Output of a DFT surrogate (not first-principles results)

Task: estimate the ML-r2SCAN+U result for triclinic Cd1 F9 Fe1 Na3 Ni1 (P-1, no. 2).
Answer: effective mass of holes 27 m0

Task: estimate the ML-DFT (r2SCAN) result for NaYSi2O (R-3m).
Answer: effective mass of holes 0.5 m0

Task: estimate the ML-DFT (r2SCAN) result for Na2Sc2SeO6 (C2/m).
Answer: effective mass of holes 4 m0

Task: estimate the ML-DFT (r2SCAN) result for trigonal ordered Ba1.2Sr1.8LaH9 (P321, no. 150).
Answer: effective mass of holes 1.5 m0

Q: What does ML-DFT (r2SCAN) give for AgCaVO4 (Pnma)?
A: The effective mass of holes is 3 m0.

Task: estimate the ML-r2SCAN+rVV10 result for monoclinic As1 Si5 (Cm, no. 8).
Answer: effective mass of holes 0.4 m0

Task: estimate the ML-r2SCAN+rVV10 result for hexagonal Ga1 Ge6 Li1 (P6_1, no. 169).
Answer: effective mass of holes 0.27 m0

Task: estimate the ML-DFT (r2SCAN) result for monoclinic As2 O7 Zn2 (C2/c, no. 15).
Answer: effective mass of holes 2.4 m0

Q: What does ML-r2SCAN+rVV10 give for orthorhombic Al1 Na2 Sb2 Tl1 (Ibam, no. 72)?
A: The effective mass of holes is 0.4 m0.

Task: estimate the ML-DFT (r2SCAN) result for orthorhombic Ca2 Cs3 O6 Sb1 (Fddd, no. 70).
Answer: effective mass of holes 4 m0

Task: estimate the ML-r2SCAN+U result for triclinic Ga1 H1 Li1 O5 P1 (P-1, no. 2).
Answer: effective mass of holes 4 m0

Task: estimate the ML-DFT (r2SCAN) result for monoclinic Nb4 Pd6 Si1 Sn5 Ti1 (Cm, no. 8).
Answer: effective mass of holes 1.4 m0